Machine-learning estimates, not calculations

| formula | case | theory | remark | result |
|---|---|---|---|---|
| α-quartz SiO2 | S-on-O substitution next to the O_Si substitutional defect | ML-HSE06 | shallow levels aren't counted | transition level above valence band (+2/+1) 1.26 eV |
| 4H-SiC | O_C-Sc_Si pair | ML-estimated HSE06 | shallow levels aren't counted | +1/0 thermodynamic level (from VBM) 2.52 eV |
| bulk hexagonal BN | nearest-neighbor pair of a Co atom at an interstitial site and a vacant B site | ML-predicted HSE06 | shallow levels aren't counted | ε(+1/0) referenced to the valence band edge 1.54 eV |
| monoclinic Ga2O3 | complex of a gallium vacancy and vanadium at an interstitial site | ML-HSE06 hybrid DFT | shallow levels aren't counted | (2+/+) CTL above the VBM 1.38 eV |